{"compound": "HgGdO4", "space_group": "Pnma, orthorhombic", "method": "ML-DFT (r2SCAN)", "estimated least direct gap [eV]": 0.5}
{"compound": "ScMg8Zr4", "space_group": "I4/mmm, tetragonal", "method": "ML-DFT (r2SCAN)", "universal anisotropy index": 1.2}